ML-r²SCAN predicts that MgRhFeSn (space group F-43m) has an imaginary part of the interband dielectric function at 1.5 eV of 25.8.

ML-r²SCAN+rVV10 gives MgScCo5Pt3 (space group P6_3mc) a J_s of 0.742 T.